ML estimates (not first-principles results).

When the Mo (110)/scheelite-type SrMoO₄ (112) interface is calculated with ML-r²SCAN+rVV10 (remark: this method failed a lab check), the interfacial cleavage energy is 1.3 J m⁻².
When a (112̄0) slab of SrSnSi₃O₉ (space group P6̄c2) (from the bulk band edges) is calculated with ML-HSE06, the ionisation energy is 9.1 eV.
We ran ML-r2SCAN on Ni and In on each other's sites in In3Ni2 (space group Aem2) (charge: 0) and found that its total energy change on exchanging the positions of two nearby atoms is 1.9 eV.
We ran ML-r2SCAN on Nb₄Mn₂Si₅ (space group Ibam) and found that its ΔHf is -0.6 eV/atom.
When a dilute Ge solute in Pd (space group Fm-3m) is calculated with ML-r2SCAN, the solution energy E_sol (elemental solute reference) is -1.4 eV.
We ran ML-r²SCAN+rVV10 with HSE06 band edges on a Pt (111) contact to 1L HfSe₂ (remark: this method failed a lab check) and found that its Schottky barrier Φn is 0.5 eV.
When Li₂In₂SiS₆ (space group Cc) is calculated with ML-r2SCAN, the static dielectric constant is 9.
When an As (0001) contact to 1L SnSe is calculated with ML-r²SCAN+rVV10, the ideal work of separation (unrelaxed) is 0.4 J m⁻².
We ran ML-r2SCAN on LiAuZn₂ (space group Fm3̄m) and found that its incompressibility is 94 GPa.
We ran ML-r2SCAN on Ba₄BiFeO₈ (space group Cmmm) (remark: without LO-TO splitting) and found that its highest optical phonon frequency at Γ is 630 1/cm.
We ran ML-r2SCAN on lanthanum dissolved at low concentration in bcc Cr and found that its solution energy E_sol (elemental solute reference) is 4.8 eV.
When Ca₅Al₄Ga₆Se₂₀ (space group P4₂/m) is calculated with ML-r²SCAN+rVV10 (remark: without LO-TO splitting), the highest optical phonon frequency at Γ is 416 1/cm.
We ran ML-r2SCAN on SrAlO(BO₃) (space group Pccn) (temperature: 300) and found that its κL (avg., isotopically pure, 300 K, r2SCAN-BTE) is 1.9 W/m-K.
When the (121) surface of SbAsSe3 (space group Pnma) is calculated with ML-r2SCAN, the ionisation energy is 5.4 eV.
We ran an ML model of a dielectric-dependent hybrid+SOC on a La₀.₅Bi₀.₅Lu₀.₅Y₀.₅O₃/BaZrO₃ heterostructure on a (001) KTa₀.₂₅Sb₀.₇₅O₃ substrate (remark: this method failed a lab check) and found that its conduction band offset of BaZrO₃ with respect to La₀.₅Bi₀.₅Lu₀.₅Y₀.₅O₃ is -0.2 eV.
We ran ML-r²SCAN+rVV10 on a (101̄) slab of Zn₄HfTe₄ (space group P1) and found that its surface energy per unit area is 0.4 J m⁻².
When Ti3Cu4 on F-terminated diamond(001) is calculated with ML-r²SCAN with HSE06 band edges (remark: this method failed a lab check), the Schottky barrier Φn is 0.7 eV.
When chalcopyrite MgGeP₂ (101) on hexagonal AlN (101̄0) is calculated with ML-r²SCAN+rVV10 (remark: this method failed a lab check), the work of separation (WoS) is 1.6 J m⁻².
When La₂YCu₃Te₆ (space group P1̄) (at 300 K) is calculated with ML-r²SCAN+rVV10, the isotopically pure lattice thermal conductivity is 1.1 W/m-K.
We ran ML-r²SCAN with HSE06 band edges on the Nb₂Se/Ga₂AsSb (001) contact (remark: this method failed a lab check) and found that its Schottky barrier Φn is 0.2 eV.
We ran ML-r2SCAN on Ca₃Cu₂Zr₂Ti₄ (space group Immm) and found that its ħω_p is 2.1 eV.
When BaPt₂ZnGa (space group I4̄m2) is calculated with ML-r2SCAN, the ΔHf is -0.8 eV/atom.
We ran ML-HSE06 on SrBiPuO₆ (space group P3̄1c) and found that its estimated E_gap is 2.8 eV.
We ran ML-r²SCAN with HSE06 band edges on PdSn4 on SiGe(001) (remark: this method failed a lab check) and found that its Schottky barrier Φn is 0.8 eV.